Surrogate-model predictions

surrogate r²SCAN+rVV10 gives Gd<sub>2</sub>Ti<sub>2</sub>O<sub>7</sub>(100) grown on Sr<sub>4</sub>As<sub>2</sub>O(001) an ideal work of separation (W<sub>sep</sub>) of 1.15 J m-2.
surrogate r²SCAN+rVV10 predicts that Hf<sub>5</sub>Si<sub>3</sub>(0001) grown on hexagonal ZnS(0001)B (remark: this method failed a lab check: work of separation) has an ideal work of separation (W<sub>sep</sub>) of 2.46 J m-2.
surrogate r²SCAN+rVV10 gives Bi(01-12) grown on CoAl(110) an ideal work of separation (W<sub>sep</sub>) of 1.9 J m-2.
surrogate r²SCAN+rVV10 predicts that IrO<sub>2</sub>(101) grown on TiRu(100) has an ideal work of separation (W<sub>sep</sub>) of 5.81 J m-2.
surrogate r²SCAN+rVV10 predicts that Hf<sub>5</sub>Al<sub>3</sub>N(10-11) grown on NiAl(110) has an ideal work of separation (W<sub>sep</sub>) of 3.07 J m-2.
surrogate r²SCAN+rVV10 predicts that Ti<sub>3</sub>AlC<sub>2</sub>(0001) grown on Mo(100) has an ideal work of separation (W<sub>sep</sub>) of 4.24 J m-2.
surrogate r²SCAN+rVV10 gives WSi<sub>2</sub>(110) grown on cubic ZnS(111)A (remark: this method failed a lab check: work of separation) an ideal work of separation (W<sub>sep</sub>) of 1.19 J m-2.
surrogate r²SCAN+rVV10 predicts that WC(11-20) grown on tetragonal MoO<sub>2</sub>(101) has an ideal work of separation (W<sub>sep</sub>) of 3.99 J m-2.
surrogate r²SCAN+rVV10 gives WTe<sub>2</sub>(001) grown on BaS<sub>3</sub>(100) (remark: this method failed a lab check: work of separation) an ideal work of separation (W<sub>sep</sub>) of 0.28 J m-2.
surrogate r²SCAN+rVV10 gives Ca(001) on top of ZrSi(111) (remark: this method has passed no lab check, and failed one on pairs that react) a separation work of 1.78 J m-2.
surrogate r²SCAN+rVV10 gives TmAu(100) grown on NbPd<sub>3</sub>(112) an ideal work of separation (W<sub>sep</sub>) of 3.38 J m-2.
surrogate r²SCAN+rVV10 gives CuS(0001) grown on Tm<sub>2</sub>O<sub>2</sub>S(0001) (remark: this method failed a lab check: work of separation) an ideal work of separation (W<sub>sep</sub>) of 1.46 J m-2.
surrogate r²SCAN+rVV10 gives TlI(010) grown on NaRhO<sub>2</sub>(0001) an ideal work of separation (W<sub>sep</sub>) of 0.68 J m-2.
surrogate r²SCAN+rVV10 predicts that Fm-3m Ni(100) on P4/nmm BaHCl(101) (remark: this method failed a lab check: work of separation) has an ideal work of separation (W<sub>sep</sub>) of 1.19 J m-2.
surrogate r²SCAN+rVV10 gives CaZnF<sub>4</sub>(112) grown on RbErO<sub>2</sub>(10-14) an ideal work of separation (W<sub>sep</sub>) of 1.06 J m-2.
surrogate r²SCAN+rVV10 gives SiGe(110) grown on K<sub>2</sub>O(111) an ideal work of separation (W<sub>sep</sub>) of 0.46 J m-2.